FrCN7 (P212121)
functional: ML-DFT-r2SCAN
vibrational free energy (100 K): 111.0 meV/atom

Ba3Pd2O6 (C2/c)
functional: ML-DFT-r2SCAN
vibrational free energy (100 K): 48.3 meV/atom

Ba2ScTaS6 (barium scandium tantalum sulfide) (P21/c)
functional: ML-DFT-r2SCAN
vibrational free energy (100 K): 27.1 meV/atom

Gd2FeSbO7 (Imma)
functional: ML-r2SCAN+U
vibrational free energy (100 K): 61.3 meV/atom

KMnP (potassium manganese phosphide) (P4/nmm)
functional: ML-DFT-r2SCAN
vibrational free energy (100 K): 29.6 meV/atom

VCoB3 (vanadium cobalt boride) (Cmcm)
functional: ML-DFT-r2SCAN
vibrational free energy (100 K): 93.0 meV/atom

CrVSi (chromium vanadium silicide) (P4/nmm)
functional: ML-DFT-r2SCAN
vibrational free energy (100 K): 50.2 meV/atom

ErHfO4 (erbium hafnium oxide) (I41/a)
functional: ML-r2SCAN+U
vibrational free energy (100 K): 60.0 meV/atom

K3Mn6Co4SO22 (P3121)
functional: ML-DFT-r2SCAN
vibrational free energy (100 K): 74.9 meV/atom

Ni2BiTe (P-6m2)
functional: ML-DFT-r2SCAN
vibrational free energy (100 K): 16.4 meV/atom

CoSiAg3GeRh (Pnma)
functional: ML-DFT-r2SCAN
vibrational free energy (100 K): 24.8 meV/atom

Li2SrSe2 (lithium strontium selenide) (P-3m1)
functional: ML-r2SCAN+rVV10
vibrational free energy (100 K): 32.2 meV/atom

BiMg2CrO6 (bismuth magnesium chromium oxide) (P21/m)
functional: ML-r2SCAN+U
vibrational free energy (100 K): 68.1 meV/atom

Li2SiO3 (C2/c)
functional: ML-DFT-r2SCAN
vibrational free energy (100 K): 89.8 meV/atom

Ir2Zn8Se4O7 (P32)
functional: ML-r2SCAN+rVV10
vibrational free energy (100 K): 44.5 meV/atom

Hf14Sc6P11Pt3 (P4/nmm)
functional: ML-DFT-r2SCAN
vibrational free energy (100 K): 31.4 meV/atom